Estimates for ideal, clean interfaces

Cu3Au (111)/rock salt-structured HfN (110) | surrogate r2SCAN+rVV10 (remark: this method has passed no lab check, and failed one on pairs that react) | work of separation W_sep 3.07 J/m2
SrHfO3 (001) [Pnma] on YScO3 (001) [Pnma] | surrogate r2SCAN+rVV10 | work of separation W_sep 3.5 J/m2
TaP (001) [I41md] on As (0001) [R-3m] | surrogate r2SCAN+rVV10 | work of separation W_sep 2.92 J/m2
TiRu (100) [Pm-3m] on FeNi (001) [P4/mmm] | surrogate r2SCAN+rVV10 | work of separation W_sep 3.99 J/m2
Mo2C (010) [Pbcn] on AgGaSe2 (101) [I-42d] | surrogate r2SCAN+rVV10 (remark: this method failed a lab check: work of separation) | work of separation W_sep 2.15 J/m2
I4/mmm OsAl2(001) on P-3m1 BaMg2As2(0001) | surrogate r2SCAN+rVV10 | work of separation W_sep 1.19 J/m2
Zr2Ni (110) [I4/mcm] on Ta2GaC (0001) [P63/mmc] | surrogate r2SCAN+rVV10 | work of separation W_sep 4.54 J/m2
Nb2AlC (0001) [P63/mmc] on KCl (100) [Fm-3m] | surrogate r2SCAN+rVV10 (remark: this method failed a lab check: work of separation) | work of separation W_sep 0.55 J/m2
LaZn (110) [Pm-3m] on Nb21S8 (110) [I4/m] | surrogate r2SCAN+rVV10 | work of separation W_sep 2.98 J/m2
W (110) [Im-3m] on HfSe2 (0001) [P-3m1] | surrogate r2SCAN+rVV10 (remark: this method failed a lab check: work of separation) | work of separation W_sep 1.12 J/m2
Cs2PtC2 (10-10) [P-3m1] on RbAu (110) [Pm-3m] | surrogate r2SCAN+rVV10 | work of separation W_sep 0.34 J/m2
LaGa2 (10-12) [P6/mmm] on TiO (20-1) [C2/m] | surrogate r2SCAN+rVV10 | work of separation W_sep 1.6 J/m2
TiAl (101) [P4/mmm] on HfO2 (001) [Pbca] | surrogate r2SCAN+rVV10 (remark: this method failed a lab check: work of separation) | work of separation W_sep 2.16 J/m2
ZnSiO3 (100) [C2/c] on SrMnO3 (111) [Pm-3m] | surrogate r2SCAN+rVV10 | work of separation W_sep 1.61 J/m2
TaSb2 (10-1) [C2/m] on Bi2MgO6 (101) [P42/mnm] | surrogate r2SCAN+rVV10 (remark: this method failed a lab check: work of separation) | work of separation W_sep 2.48 J/m2
Cu2SnTe3 (101) [Imm2] on NbIr (101) [P4/mmm] | surrogate r2SCAN+rVV10 | work of separation W_sep 2.2 J/m2
OsAl2 (001) [I4/mmm] on ScF3 (110) [Pm-3m] | surrogate r2SCAN+rVV10 | work of separation W_sep 0.74 J/m2
P6/mmm VB2(10-11) on P6/mmm NbB2(10-11) | surrogate r2SCAN+rVV10 | work of separation W_sep 2.57 J/m2
NdCd (100) [Pm-3m] on Zr3AlN (021) [Cmcm] | surrogate r2SCAN+rVV10 | work of separation W_sep 2.67 J/m2
Ti2AlN (0001) [P63/mmc] on PdSb2 (111) [Pa-3] | surrogate r2SCAN+rVV10 | work of separation W_sep 3.38 J/m2
P-3m1 Ti2O(01-11) on Pm-3m TbZn(100) | surrogate r2SCAN+rVV10 | work of separation W_sep 2.76 J/m2
TiSe2 (0001) [P-3m1] on La2O3 (0001) [P-3m1] | surrogate r2SCAN+rVV10 (remark: this method failed a lab check: work of separation) | work of separation W_sep 0.41 J/m2
Pb (111)/Ta-terminated TaN (0001) (tungsten carbide type) | surrogate r2SCAN+rVV10 (remark: this method has passed no lab check, and failed one on pairs that react) | work of separation W_sep 2.97 J/m2
MnAl (001) [P4/mmm] on GaN (10-10) [P63mc] | surrogate r2SCAN+rVV10 (remark: this method failed a lab check: work of separation) | work of separation W_sep 2.52 J/m2